Approximate values: calculated results with some random noise added.

Note on a pair made of Zn-site Ag and Zn-site Na in zinc-blende ZnS (F-43m): binding energy E<sub>b</sub> (Ag<sub>Zn</sub><sup>1+</sup> + Na<sub>Zn</sub><sup>1-</sup> ⇌ (Ag<sub>Zn</sub>–Na<sub>Zn</sub>)<sup>0</sup>, positive = bound) with approximate r2SCAN is 0.8 eV.
With the approximate HSE06 functional, the binding energy E<sub>b</sub> (N<sub>O</sub><sup>2+</sup> + Cu<sub>i</sub><sup>2+</sup> ⇌ (N<sub>O</sub>–Cu<sub>i</sub>)<sup>4+</sup>, positive = bound) for N on O's site next to interstitial Cu in monoclinic HfO2 (P21/c) works out to -0.72 eV.
Q: What is the approximate HSE06 binding energy E<sub>b</sub> (Al<sub>Ge</sub><sup>0</sup> + Si<sub>Ge</sub><sup>0</sup> ⇌ (Al<sub>Ge</sub>–Si<sub>Ge</sub>)<sup>0</sup>, positive = bound) for a pair made of Ge-site Al and Ge-site Si in rutile germanium dioxide (P4<sub>2</sub>/mnm)? A: about -0.07 eV.
The table lists the approximate HSE06 binding energy E<sub>b</sub> (p-type limit, E<sub>F</sub> = E<sub>v</sub>, positive = bound) for Mn on Ga's site next to interstitial Be in wurtzite GaN (P63mc) as about -1.29 eV.
Our approximate HSE06 estimate of the binding energy E<sub>b</sub> (Mg<sub>Hf</sub><sup>1+</sup> + Ta<sub>Hf</sub><sup>1+</sup> ⇌ (Mg<sub>Hf</sub>–Ta<sub>Hf</sub>)<sup>2+</sup>, positive = bound) for a pair made of Hf-site Mg and Hf-site Ta in HfO<sub>2</sub> (hafnium oxide) (Pca2<sub>1</sub>) (remark: the host may rearrange around Mg_Hf–Ta_Hf(+2); a lower state of Mg_Hf–Ta_Hf(+2) may be missing; the host may rearrange around Mg_Hf(+1)) is 0.7 eV.
Approximate HSE06 | a pair made of Si-site Sb and Si-site Sb in zinc-blende Si<sub>0.5</sub>Ge<sub>0.5</sub> (F-43m, chemically ordered alloy) | binding energy E<sub>b</sub> (p-type limit, E<sub>F</sub> = E<sub>v</sub>, positive = bound) | -0.6 eV
Q: What is the approximate r2SCAN binding energy E<sub>b</sub> (P<sub>Te</sub><sup>1-</sup> + H<sub>i</sub><sup>1-</sup> ⇌ (P<sub>Te</sub>–H<sub>i</sub>)<sup>2-</sup>, positive = bound) for P on Te's site next to interstitial H in ZnTe (F-43m)? A: about -0.23 eV.
Within approximate PBE0, the binding energy E<sub>b</sub> (S<sub>O</sub><sup>0</sup> + W<sub>Hf</sub><sup>1-</sup> ⇌ (S<sub>O</sub>–W<sub>Hf</sub>)<sup>1-</sup>, positive = bound) for a pair made of O-site S and Hf-site W in monoclinic hafnium oxide (P2<sub>1</sub>/c) (remark: a level of S_O–W_Hf may be missing) comes to 1.23 eV.
Within approximate HSE06, the binding energy E<sub>b</sub> (C<sub>Si</sub><sup>0</sup> + N<sub>O</sub><sup>1-</sup> ⇌ (C<sub>Si</sub>–N<sub>O</sub>)<sup>1-</sup>, positive = bound) for a pair made of Si-site C and O-site N in α-quartz silica comes to 0.88 eV.
The approximate r2SCAN data give the binding energy E<sub>b</sub> (Al<sub>Si</sub><sup>1-</sup> + Fe<sub>i</sub><sup>1+</sup> ⇌ (Al<sub>Si</sub>–Fe<sub>i</sub>)<sup>0</sup>, positive = bound) for a pair made of substitutional Al and interstitial Fe in c-silicon as 0.93 eV.
The predicted binding energy E<sub>b</sub> (Y<sub>Al</sub><sup>0</sup> + V<sub>O</sub><sup>2+</sup> ⇌ (Y<sub>Al</sub>–V<sub>O</sub>)<sup>2+</sup>, positive = bound) for a pair made of Al-site Y and the O vacancy in corundum (alumina), using approximate r2SCAN, is 0.75 eV.
For a pair made of Si-site Mg and N-site O in β-silicon nitride (P6<sub>3</sub>/m) (remark: the host may rearrange around Mg_Si–O_N(-3); the host may rearrange around O_N(-1)), the binding energy E<sub>b</sub> (Mg<sub>Si</sub><sup>2-</sup> + O<sub>N</sub><sup>1-</sup> ⇌ (Mg<sub>Si</sub>–O<sub>N</sub>)<sup>3-</sup>, positive = bound) expected from approximate PBE0 is -0.77 eV.
Note on a pair made of Hf-site Nb and Hf-site Si in monoclinic hafnium oxide (P2<sub>1</sub>/c): binding energy E<sub>b</sub> (Nb<sub>Hf</sub><sup>1-</sup> + Si<sub>Hf</sub><sup>0</sup> ⇌ (Nb<sub>Hf</sub>–Si<sub>Hf</sub>)<sup>1-</sup>, positive = bound) with approximate HSE06 is about 0.1 eV.
